Wherever a method is named below, the value is a machine-learned estimate of what it would give, not a calculation or measurement. Some random noise has been added.

For the Zn_i defect at the interface of a-Al2Mg2O5 on Si (001) (remark: an idealized interface; a learned potential made the glass), the best-site segregation energy (interface minus semiconductor interior) expected from surrogate r2SCAN is -0.69 eV.
For an interstitial Mn atom at the Si (111) face beneath a layer of VGe2 (CrSi2 type) (remark: an idealized interface), we find the surrogate r2SCAN segregation energy (negative when the best interface site is more stable than a site inside the semiconductor) to be about -2.3 eV.
The surrogate r2SCAN segregation energy (dopant energy at the best interface site minus that inside the semiconductor) for the Be_Si substitutional defect sitting between the Zr3Ga2 (relaxed from COD 1522710) film and the Si (001) surface (remark: an idealized interface) is about -2.3 eV.
What does surrogate HSE06 give for the E_b for neutral defects (isolated defects minus complex) of H on O's site next to Se on O's site in theta-Al2O3 (C2/m)? -0.23 eV.
Evaluating the relaxed work of separation (cost per unit area of detaching the film, with the impurity on the more favourable face) for a layer of Pb (111) on a substrate of rock salt-type NaCl (001) with an amount of Al equivalent to 3/4 ML sandwiched between them (remark: not checked against measurements) with surrogate r2SCAN gives 0.2 J/m2.
When the Au_i-Sr_Ge associate in zinc-blende Si0.5Ge0.5 (alloy with ordered site occupancy) is treated with surrogate HSE06, the Eb for neutral pair from neutral constituents (energy cost of separating the pair) is 3.0 eV.
In this work, the pair binding energy (> 0 is attractive) for neutral pair from neutral constituents for In on B's site next to interstitial Mo in cubic BAs (F-43m) at the surrogate HSE06 level is 0.55 eV.
Property: binding energy (positive if they attract) (between neutral defects); system: C on As's site next to interstitial H in zinc-blende GaAs (F-43m); surrogate HSE06 value: 2.28 eV.
Checked the surrogate r2SCAN work of separation for Re (0001) bonded to ZrO2 (-111) (baddeleyite type) with 13.5 atoms/nm² of B in between (remark: not checked against measurements) and got 1.4 J/m2.
The pairwise binding energy for La on the Mo sublattice directly beside the Cr adatom in monolayer MoSe2 (remark: all defects neutral), according to surrogate HSE06, is 0.9 eV.
For a single Be atom replacing Si at the junction of La2Ni3 and Si (001) (remark: an idealized interface), the surrogate r2SCAN interfacial dopant segregation energy is -1.73 eV.
Density functional theory with surrogate r2SCAN puts the separation energy per unit area (after relaxation, impurity kept on the side that minimizes the energy) for wurtzite-type BeO (10-10) covered first with 4.3 atoms/nm² of O and then with Pd (111) (remark: not checked against measurements) at about 0.79 J/m2.
Note that the surrogate HSE06 interstitial binding energy (relative to the existing neutral cluster and a distant neutral interstitial, positive if bound) for an extra Zr atom between lattice sites added to a monovacancy with one Te substituted in its first shell in diamond-cubic Ge (Fd3̄m, No. 227) is 2.7 eV.
We consider V-terminated 211 MAX-type V2AlC (0001) coated with Pb (111), with 11.8 atoms of B per square nanometre at the boundary (remark: this method has passed no lab check, and failed one on pairs that react), for which the surrogate r2SCAN+rVV10 relaxed work of separation (impurity left on the energetically preferred surface) is 1.4 J/m2.
